Estimates, from a fitted model

For each compound: ML-estimated thermal conductivity [W/(m K)]; ML-estimated melting point [kelvin]; ML-estimated coefficient of linear thermal expansion [10⁻⁶/K]; ML-estimated Debye θ [K]
TlRbS2 | 0.88 900 24.6 158
Al5O12Sc3 | 10.8 2200 7.7 824
ZnBr (F-43m) | 2.82 620 29.2 155
As2Ba2Mg | 1.05 1500 14.4 214
Ga3La5O12 | 3.58 2100 8.1 389
Ti6Yb10O27 | 3.47 2400 7.8 438
CsAg3Te2 | 0.236 1000 28.7 130
BiTl4Sb3Te3S6 | 0.481 790 18.5 157
Si3SnICl13 | 0.58 330 27.5 148
AgCdAs | 1.19 980 18.0 197
SeIrClO3 | 3.46 870 14.7 222
Cd0.83Sr0.17F2 | 1.57 1300 19.2 317
NaCsI2 | 0.63 800 45.3 122
Cs0.95Rb0.05Ag5Te3 | 0.173 1000 27.0 132
Fe3Hf2Pr2Rb15O19 | 0.99 1300 18.8 250
Ag3TlCeS4 | 0.441 1200 16.6 182
InBa3Sb3 (P2_1/c) | 0.80 1400 15.4 174
Ce3Te3.3Se0.7 | 0.91 1900 14.5 194
Zn3Er6As2Se8S9 | 0.95 1300 11.4 249
BeCr0.1Fe1.9O4 | 8.5 1700 8.0 645
Ho2Se3 | 1.98 1900 10.4 228
Ho3PO7 | 1.99 2200 8.5 433
Ta3CrSe6 | 1.93 1700 11.9 254
AgLuSe2 | 0.95 1400 12.5 192
K0.94O0.06 | 61 400 59.4 100
Cu2Cd3H6SeO10 | 1.75 920 13.0 335
Fe5In3O12 (Ia-3d) | 7.8 1700 7.4 504
RbCePb2S4 | 0.76 1400 16.7 194
PbI4 | 0.454 520 35.3 96.7
Ag3Hf4Sb | 10.7 1700 10.8 217
Zn0.86Be0.14Se (F-43m) | 4.84 1600 8.4 284
Sm0.33Zr1.67Sb | 6.9 2200 10.3 273